Estimated by a model fitted to DFT

According to ML-HSE06, interstitial Be next to interstitial Fe in c-In2O3 (remark: shallow levels aren't counted) has a +4/+3 ionization level above the VBM of 1.36 eV.

According to surrogate HSE06, the Ge_Y-Co_i pair in bixbyite Y2O3 (remark: shallow levels aren't counted) has a thermodynamic -1/-2 level above the valence band of 4.78 eV.

At the ML-estimated HSE06 level, a nearest-neighbor pair of interstitial K and substitutional O on the N sublattice in beta-Si3N4 (remark: shallow levels aren't counted) shows a charge transition level (0/-2) below the conduction band minimum of 1.35 eV.

At the surrogate HSE06 level, Al on C's site next to Cd on Si's site in 4H-SiC (remark: shallow levels aren't counted) shows a transition level above valence band (+1/0) of 0.77 eV.

According to ML-predicted HSE06, a complex of the Na interstitial and the Na interstitial at nearest-neighbour separation in silicon has a neutral complex dissociation energy of -0.03 eV.

According to estimated HSE06, Al in place of one Ga atom paired with Cu replacing a Ga atom in cubic GaAs (remark: shallow levels aren't counted) has a thermodynamic charge transition level (0/-1) from the valence band of 0.16 eV.

According to ML-HSE06, the Al_Ga-Na_Zn pair in InGaZnO4 (P2/m) (an ordered alloy) (remark: shallow levels aren't counted) has a position of the 0/-1 level above the VBM of 0.4 eV.

At the ML-HSE06 level, the V_O-F_i complex in α-quartz SiO2 (remark: shallow levels aren't counted) shows a position of the +1/-1 level above the VBM of 4.61 eV.

At the surrogate HSE06 level, the C interstitial and Fe on the Al sublattice side by side in rhombohedral perovskite LaAlO3 shows a binding energy (positive if they attract) (Fe_Al(+1) + C_i(+4) → Fe_Al–C_i(+5)) of -0.42 eV.

According to ML-HSE06, Hf at an Al site paired with a Ta_Al substitution in theta-Al2O3 (remark: shallow levels aren't counted) has a 0/-1 level relative to the VBM of 5.62 eV.

At the ML-predicted HSE06 level, the nearest-neighbour configuration of substitutional Ca on the Ga site and Sc at a site normally held by Ga in wurtzite GaN (remark: shallow levels aren't counted) shows a transition level above valence band (+1/0) of 0.07 eV.

At the ML-HSE06 level, the nearest-neighbour pair of the Li interstitial and the Nb-on-Hf substitution in polar orthorhombic HfO2 shows a neutral-state association energy of 1.6 eV.

At the surrogate r2SCAN level, diffusing Ta interstitials, q = +4 in rutile SnO2 shows a migration enthalpy of 1.3 eV.

According to estimated HSE06, one Si atom in place of a host Cu atom and the I_O substitutional defect on neighbouring sites in cuprite Cu2O (remark: shallow levels aren't counted) has a thermodynamic 0/-1 level above the valence band of 1.88 eV.

According to ML-predicted HSE06, a complex of substitutional Li on the Al sublattice and interstitial Cl in wurtzite AlN has a binding energy for Li_Al(-1) + Cl_i(+1) → Li_Al–Cl_i(0) of 2.13 eV.

At the estimated HSE06 level, Fe on La's site next to Ti on La's site in hexagonal La2O3 shows a reaction energy gain for Fe_La(-1) + Ti_La(-1) → Fe_La–Ti_La(-2) of 0.28 eV.